Surrogate-model predictions

According to surrogate r²SCAN+rVV10, the NaF (110)/CoAl (110) interface (remark: this method failed a lab check: a work of adhesion's change between two substrates) has a work of separation of 0.6 J/m².
At the surrogate r²SCAN+rVV10 level, cubic ZnSe (100) on an orthorhombic Rb2Se3 (010) substrate shows a work of separation of 0.57 J/m².
At the surrogate r²SCAN+rVV10 level, P-3m1 PtSe2(0001) on Pm-3m TiIr3(110) shows a work of separation of 2.03 J/m².
According to surrogate r²SCAN+rVV10, cubic Laves phase MgCu2 (111) on a cubic Ir (100) substrate has a work of separation of 4.76 J/m².